Surrogate-model predictions

4H-SiC, nearest-neighbour configuration of an interstitial Li atom and the Cu_i defect
functional: ML-estimated HSE06
remark: shallow levels aren't counted
position of the +2/0 level above the VBM: 2.03 eV